Calculated results with some random noise added

## monoclinic HfO2 [P21/c], Si_Hf-W_Hf pair
approximate HSE06 results
complex binding energy, Si_Hf(0) + W_Hf(+1) → Si_Hf–W_Hf(+1): 0.8 eV